Estimates, from a fitted model

For each compound: ML-estimated atomic volume [Å³/atom]; ML-estimated point of fusion [K]; ML-estimated formation enthalpy [eV/atom]
K2NaGdF6, 16.56 1213 -3.58
HgK$_2$S$_4$Sn, 26.1 1002 -0.89
R32 Ca6Rh5O15, 11.84 1670 -2.06
BrMgS$_2$Sb, 23.7 945 -1.00
Ba$_2$CeO$_{11}$Ta$_3$, 14.44 1985 -3.38
MoO$_6$Zn$_3$, 12.07 1412 -1.86
H$_5$NO$_7$Se$_2$Ti, 10.79 612 -1.19
Zr4YN3, 15.39 2634 -1.63
Hg$_2$MgTe$_4$Zn, 31.7 1061 -0.46
C2/m Sc4Sm2Zn3S12, 21.6 1624 -1.88
BrCFe$_2$O$_4$, 13.98 1170 -1.43
Cl$_4$InS$_2$, 28.1 381 -0.77
Ag$_3$RbS$_5$Tb$_2$, 23.3 1345 -1.36
GdMg3NiB, 18.30 1134 -0.29
AsHO$_3$Sn, 14.54 761 -1.32
I$_4$NaO$_{12}$Sc, 15.08 836 -0.99
C9F5KLiN3, 12.82 600 -0.70
C$_3$Cr$_2$N$_2$ (No. 12), 9.48 1746 -0.12
C$_3$O$_3$SeTi, 18.03 721 -1.00
B$_2$Be$_2$CaIKO$_6$, 14.53 1447 -2.75
CoO$_6$TaZn$_2$ (No. 14), 10.44 1765 -2.14
InNi$_2$Y, 17.39 1468 -0.44
C2/c Na2ZnLu2O5, 12.82 1848 -2.86
La$_{21}$Mn$_8$Sn$_7$Ru$_{0.12}$C$_{11.88}$, 24.0 1526 -0.55